Surrogate-model predictions

The Se_Si-K_i pair in 4H-SiC was studied in surrogate HSE06, where its binding energy of the complex formed via Se_Si(+2) + K_i(+1) → Se_Si–K_i(+3) equals -0.91 eV. Within estimated HSE06, Ag on Si's site next to Y on Si's site in silicon is found to have a pair binding energy at total charge -2 of 0.98 eV.